Surrogate-model predictions for materials that may not exist:

formula  space group  case  functional  remark  result
β-Al0.25In0.25Ga1.5O3/β-Al0.75In1.25O3 on β-Al0.75Ga1.25O3(010)  -  -  an ML model of a dielectric-dependent hybrid + spin-orbit coupling  this method failed a lab check  valence band step from the second layer to the first layer -0.17 eV
NaGe<sub>3</sub>P<sub>3</sub>  No. 26  -  ML-r2SCAN+rVV10  -  bulk modulus B 33.6 GPa
Ba<sub>3</sub>(BO<sub>3</sub>)As  No. 194  antisite oxygen on the arsenic sublattice (O<sub>As</sub>), at the allowed chemical potentials that minimize its formation energy  ML-r2SCAN with HSE06 band edges  further charges may be stable  ΔH<sub>f</sub> (E<sub>F</sub> = E<sub>VBM</sub> + E<sub>g</sub>/2) 1.54 eV
a-AlBaHfO<sub>x</sub> (Al:Ba:Hf = 87:7:6)  -  -  ML-r2SCAN+rVV10  a learned potential made the glass  Young's modulus 137 GPa
monolayer PtS2 on Pd(100)  -  -  ML-r2SCAN+rVV10  -  work of adhesion W<sub>adh</sub> for rigid separation 1.88 J m-2
Na2MoTiO6  R3  -  ML-r²SCAN  -  bulk modulus B 82 GPa
Ti5Fe5Co4Si6Ag4  P-4m2  (101) surface  ML-r²SCAN  -  γ<sub>surf</sub> 1.87 J m-2
Ti<sub>2</sub>AlCuHgPd  No. 12  -  ML-r²SCAN  -  modulus of elasticity in shear 48.9 GPa
Sc<sub>10</sub>Ti<sub>21</sub>Co<sub>29</sub>Sn<sub>2</sub>  No. 166  -  ML-r²SCAN  -  bulk modulus B 140 GPa
(01-18) SiBi<sub>4</sub>As<sub>3</sub> surface  No. 160  -  ML-r²SCAN  -  γ<sub>surf</sub> 0.27 J m-2
a-Ge<sub>0.71</sub>Bi<sub>0.21</sub>Si<sub>0.08</sub>O<sub>x</sub>  -  -  ML-r²SCAN  a learned potential made the glass  static k value 8.7
Ra<sub>6</sub>Ge<sub>5</sub>TiO<sub>18</sub>  No. 12  -  ML-r²SCAN  without LO-TO splitting  top zone-centre optical mode 857 cm^-1